Machine-learning estimates, not calculations

| formula | functional | remark | work of separation [J/m^2] |
|---|---|---|---|
| film of Fd-3m YRh<sub>2</sub>(111) on Fm-3m K<sub>2</sub>Pt(111) | surrogate r2SCAN+rVV10 | this method failed a lab check: work of separation | 1.6 |
| film of P4<sub>2</sub>/mnm CrO<sub>2</sub>(101) on Pm-3m ZrRu(110) | surrogate r2SCAN+rVV10 | - | 3.9 |
| film of Fm-3m CoSi<sub>2</sub>(110) on Pnnm RuAs<sub>2</sub>(010) | surrogate r2SCAN+rVV10 | this method failed a lab check: work of separation | 2.6 |
| film of Pm-3m SrHg(110) on I4/mmm In(001) | surrogate r2SCAN+rVV10 | - | 1.4 |
| film of P6<sub>3</sub>/mmc Be(10-11) on Cmc2<sub>1</sub> BaMgF<sub>4</sub>(010) | surrogate r2SCAN+rVV10 | this method failed a lab check: work of separation | 0.6 |
| film of Pm-3m TiIr<sub>3</sub>(111) on P6/mmm SrAg<sub>5</sub>(11-21) | surrogate r2SCAN+rVV10 | - | 2.7 |
| film of P-6m2 WC(10-11) on Fm-3m MgS(100) | surrogate r2SCAN+rVV10 | this method failed a lab check: work of separation | 1.8 |
| spinel-structured MgAl<sub>2</sub>O<sub>4</sub>(001)–Co(0001) interface | surrogate r2SCAN+rVV10 | this method failed a lab check: a work of adhesion's change between two substrates | 1 |
| film of P2<sub>1</sub>/c MoO<sub>2</sub>(100) on R-3 CaPdF<sub>6</sub>(01-12) | surrogate r2SCAN+rVV10 | this method failed a lab check: work of separation | 2.6 |
| film of 4H SiC(0001)B on Pnnm OsAs<sub>2</sub>(010) | surrogate r2SCAN+rVV10 | - | 3.3 |
| film of Ima2 Ca<sub>2</sub>Al<sub>2</sub>O<sub>5</sub>(010) on P2/c InTaO<sub>4</sub>(010) | surrogate r2SCAN+rVV10 | - | 1.7 |
| film of P6<sub>3</sub>/mmc Ti<sub>3</sub>AlC<sub>2</sub>(0001) on P-3m1 PtTe<sub>2</sub>(0001) | surrogate r2SCAN+rVV10 | - | 2.5 |
| film of Pn-3m Cu<sub>2</sub>O(111) on Fm-3m CoO(100) | surrogate r2SCAN+rVV10 | - | 1.3 |
| R-3m B6As(10-11) on Cmcm Ca3VN3(010) | surrogate r2SCAN+rVV10 | - | 1.1 |
| film of C2/m TaTe<sub>2</sub>(20-1) on Pm-3m RbCaF<sub>3</sub>(110) | surrogate r2SCAN+rVV10 | this method failed a lab check: work of separation | 0.3 |
| P4/mmm Sr2Nb5O9(001) on P21/c As2Se3(010) | surrogate r2SCAN+rVV10 | this method failed a lab check: work of separation | 0.9 |